{"compound": "cubic ZnWTi₂", "space_group": "Fm-3m", "method": "ML-r2SCAN", "cohesive energy [eV/atom]": 4.80}
{"compound": "BaY5Zn4", "space_group": "P4/mmm", "method": "ML-r2SCAN", "cohesive energy [eV/atom]": 3.10}
{"compound": "orthorhombic Ga₅Au₃Na₂", "space_group": "Cmc2₁", "method": "ML-r2SCAN", "cohesive energy [eV/atom]": 2.96}
{"compound": "orthorhombic ordered Al₀.₅Ga₃.₅Zn", "space_group": "Cmmm", "method": "ML-r2SCAN", "cohesive energy [eV/atom]": 2.56}
{"compound": "Fe4CuAl2", "space_group": "I4mm", "method": "ML-r2SCAN", "cohesive energy [eV/atom]": 4.36}
{"compound": "tetragonal NiBaC", "space_group": "P4/nmm", "method": "ML-r²SCAN+rVV10", "cohesive energy [eV/atom]": 5.04}
{"compound": "triclinic SnZnCu₂Te₂S₂", "space_group": "P1", "method": "ML-r²SCAN+rVV10", "cohesive energy [eV/atom]": 3.44}
{"compound": "triclinic Ca₃Rb₂PI₄Br", "space_group": "P1", "method": "ML-r²SCAN+rVV10", "cohesive energy [eV/atom]": 3.49}
{"compound": "orthorhombic OsSn₃Cd₄Mn₈Te₈Se₈", "space_group": "Imm2", "method": "ML-r²SCAN+rVV10", "cohesive energy [eV/atom]": 3.46}
{"compound": "TaRh2Pt6", "space_group": "P-31m", "method": "ML-r2SCAN", "cohesive energy [eV/atom]": 6.24}
{"compound": "monoclinic YPb₅O₆", "space_group": "C2/m", "method": "ML-r2SCAN", "cohesive energy [eV/atom]": 4.51}
{"compound": "BaCa2MgO", "space_group": "P4/mmm", "method": "ML-r²SCAN+rVV10", "cohesive energy [eV/atom]": 3.48}
{"compound": "monoclinic LaSeO₄F", "space_group": "C2/m", "method": "ML-r2SCAN", "cohesive energy [eV/atom]": 4.89}
{"compound": "trigonal Zn₄AlTa₇B₁₂", "space_group": "P3m1", "method": "ML-r2SCAN", "cohesive energy [eV/atom]": 6.41}
{"compound": "orthorhombic Ga₂Zn₃Te₄", "space_group": "Pmm2", "method": "ML-r²SCAN+rVV10", "cohesive energy [eV/atom]": 2.74}
{"compound": "BeAs3", "space_group": "C2/m", "method": "ML-r²SCAN+rVV10", "cohesive energy [eV/atom]": 3.31}
{"compound": "orthorhombic In₄ZnMgTe₈", "space_group": "Cmm2", "method": "ML-r2SCAN", "cohesive energy [eV/atom]": 2.76}
{"compound": "tetragonal ordered Ti₂Si₀.₅Sn₀.₅", "space_group": "P4/mmm", "method": "ML-r2SCAN", "cohesive energy [eV/atom]": 4.90}
{"compound": "CaMn3Co8Sn3Ta2", "space_group": "P4/nmm", "method": "ML-r2SCAN", "cohesive energy [eV/atom]": 4.61}
{"compound": "tetragonal PtNi₉Ti₂", "space_group": "P4/mmm", "method": "ML-r2SCAN", "cohesive energy [eV/atom]": 5.04}
{"compound": "monoclinic Nb₂SrK₂O₇", "space_group": "C2/m", "method": "ML-r2SCAN", "cohesive energy [eV/atom]": 5.89}
{"compound": "orthorhombic CaNaRbCl₄", "space_group": "Pnma", "method": "ML-r2SCAN", "cohesive energy [eV/atom]": 3.70}
{"compound": "monoclinic InCTe₃S₂", "space_group": "Cc", "method": "ML-r2SCAN", "cohesive energy [eV/atom]": 3.32}
{"compound": "monoclinic Pd₂YSb₂", "space_group": "Pm", "method": "ML-r2SCAN", "cohesive energy [eV/atom]": 4.29}